Estimated by a model fitted to DFT

crystal	theory	remark	work of separation [J/m²]
hexagonal VP(10-10)/cubic CoAl(100) interface	surrogate r2SCAN+rVV10	-	4.9
P-3m1 CaI2(0001) on Pnma GeSe(001)	surrogate r2SCAN+rVV10	-	0.2
rhombohedral Bi(0001)/tetragonal Bi2O2Te(101) interface	surrogate r2SCAN+rVV10	this method failed a lab check: work of separation	0.4
fcc Rh(111)/hexagonal Re(10-11) interface	surrogate r2SCAN+rVV10	-	5.7
rhombohedral LaAlO3(01-12)/rhombohedral BaSnF6(10-10) interface	surrogate r2SCAN+rVV10	-	0.9
zinc-blende ZnTe(111)B/cubic GaSb(111)B interface	surrogate r2SCAN+rVV10	-	0.6
chalcopyrite-type CuPN2(101)/cubic RbCl(100) interface	surrogate r2SCAN+rVV10	-	0.8
cubic LiCl(100)/orthorhombic KNbO3(100) interface	surrogate r2SCAN+rVV10	-	0.3
cubic NiAl(110)/tetragonal Ba2SnO4(001) interface	surrogate r2SCAN+rVV10	this method failed a lab check: work of separation	1.1
cubic SrF2(110)/cubic CdS(100) interface	surrogate r2SCAN+rVV10	-	0.7
CsCl-type NdHg(110)/cubic TaC(100) interface	surrogate r2SCAN+rVV10	-	1.9
tetragonal TaMoN(001)/cubic FeNi3(100) interface	surrogate r2SCAN+rVV10	-	2.9
I4/mmm Pt2Si(100) on P63/mmc Zr(10-11)	surrogate r2SCAN+rVV10	-	4.3
P63/mmc Hf(0001) on I4/mcm CuAl2(110)	surrogate r2SCAN+rVV10	-	3.5
orthorhombic Fe3Al2Si4(001)/tetragonal Ta4N5(100) interface	surrogate r2SCAN+rVV10	-	2.8
orthorhombic PtGe(011)/rhombohedral NiCl2(0001) interface	surrogate r2SCAN+rVV10	this method failed a lab check: work of separation	0.3
hexagonal Zr(0001)/cubic MgAl2O4(111) interface	surrogate r2SCAN+rVV10	this method failed a lab check: work of separation	2.8
orthorhombic Ti6Ge5(010)/C15 LuIr2(100) interface	surrogate r2SCAN+rVV10	-	3.8
I4/mmm Sr4As2O(001) on R-3m NaLuS2(10-14)	surrogate r2SCAN+rVV10	-	0.6
fcc Rh(111)/cubic CdTe(100) interface	surrogate r2SCAN+rVV10	this method failed a lab check: work of separation	1.9
pyrite-type PdAs2(100)/cubic GaSb(100) interface	surrogate r2SCAN+rVV10	this method failed a lab check: work of separation	1.2
I-42d CuGaTe2(110) on P-43m Cu3TaTe4(110)	surrogate r2SCAN+rVV10	-	0.6
Pnma TiB(001) on Fm-3m SrTe(100)	surrogate r2SCAN+rVV10	this method failed a lab check: work of separation	1.2
tetragonal TaO2(100)/fcc Pd(100) interface	surrogate r2SCAN+rVV10	-	2